Machine-learning estimates, not calculations

When P-3m1 Hf2N2S(0001) on R-3m MgB9N(0001) is calculated with ML-estimated r²SCAN+rVV10, the work of separation is 1.67 J/m². When Pt3Ge2 (001)/ZnCl2 (100) is calculated with ML-estimated r²SCAN+rVV10 (remark: this method failed a lab check: work of separation), the work of separation is 0.61 J/m². When Co(0001) on Al-ended Ti3AlC2(0001) (312 MAX structure) is calculated with ML-estimated r²SCAN+rVV10 (remark: this method has passed no lab check, and failed one on pairs that react), the work of separation is 3.82 J/m². We ran ML-estimated r²SCAN+rVV10 on SrAg5 (0001)/Ni3Ge (111) and found that its work of separation is 2.48 J/m². We ran ML-estimated r²SCAN+rVV10 on Hf3AlN (001)/Hf3Ge2 (110) and found that its work of separation is 3.37 J/m². When FeAl3Si2 (110)/Rb2O (111) is calculated with ML-estimated r²SCAN+rVV10 (remark: this method failed a lab check: work of separation), the work of separation is 0.49 J/m². We ran ML-estimated r²SCAN+rVV10 on Ni(111) on HfN(110) (rock salt structure) (remark: this method has passed no lab check, and failed one on pairs that react) and found that its work of separation is 3.89 J/m². We ran ML-estimated r²SCAN+rVV10 on hexagonal Co (0001)/Sc3InN (111) and found that its work of separation is 3.85 J/m². When Bi (0001)/ZrTe2 (0001) is calculated with ML-estimated r²SCAN+rVV10, the work of separation is 0.37 J/m². When MoN (10-10)/LaZn5 (10-10) is calculated with ML-estimated r²SCAN+rVV10, the work of separation is 3.15 J/m². When Ru (0001)/Tl (10-10) is calculated with ML-estimated r²SCAN+rVV10, the work of separation is 2.38 J/m². We ran ML-estimated r²SCAN+rVV10 on KMgF3 (110)/Ga2AsP (112) [zincblende (110)] and found that its work of separation is 0.82 J/m². We ran ML-estimated r²SCAN+rVV10 on Fm-3m Rh(100) on Immm RbO(013) (remark: this method failed a lab check: work of separation) and found that its work of separation is 0.47 J/m². When Hf5Ge3 (0001)/FeBO3 (0001) is calculated with ML-estimated r²SCAN+rVV10 (remark: this method failed a lab check: work of separation), the work of separation is 2.82 J/m². We ran ML-estimated r²SCAN+rVV10 on Fm-3m HfB12(111) on Fd-3m PrMg2(111) and found that its work of separation is 3.87 J/m². When TaRu (101)/Zr3AlN (021) is calculated with ML-estimated r²SCAN+rVV10, the work of separation is 4.15 J/m².